Estimated by a model fitted to DFT

estimated r2SCAN+rVV10 run on Pd3Te2(010) [Cmcm] on Ag3Sn(100) [Pmmn] finished: ideal work of separation = 1.7 J m-2
estimated r2SCAN+rVV10 run on V(111) [Im-3m] on CaMg2As2(0001) [P-3m1] (remark: this method failed a lab check: work of separation) finished: ideal work of separation = 2.5 J m-2
estimated r2SCAN+rVV10 run on TaMoN(001) [P4/nmm] on Ba2In2O5(100) [Ima2] (remark: this method failed a lab check: work of separation) finished: ideal work of separation = 2.2 J m-2
estimated r2SCAN+rVV10 run on TbHg(111) [Pm-3m] on Na3OCl(100) [Pm-3m] (remark: this method failed a lab check: work of separation) finished: ideal work of separation = 1.8 J m-2
estimated r2SCAN+rVV10 run on NbIr3(100) [Pm-3m] on Nb3Te4(10-10) [P63/m] finished: ideal work of separation = 2.6 J m-2
estimated r2SCAN+rVV10 run on Cu3TaSe4(100) [P-43m] on FeP2(101) [Pnnm] finished: ideal work of separation = 1.1 J m-2
estimated r2SCAN+rVV10 run on Cr2AlC(0001) [P63/mmc] on InAs(111)A [F-43m] (remark: this method failed a lab check: work of separation) finished: ideal work of separation = 3 J m-2
estimated r2SCAN+rVV10 run on Al(111) [Fm-3m] on Ga2AsP(100) [P-4m2] [zincblende (110)] (remark: this method failed a lab check: work of separation) finished: ideal work of separation = 1 J m-2
estimated r2SCAN+rVV10 run on Y3Ge5(001) [Fdd2] on SrS(100) [Fm-3m] (remark: this method failed a lab check: work of separation) finished: ideal work of separation = 0.7 J m-2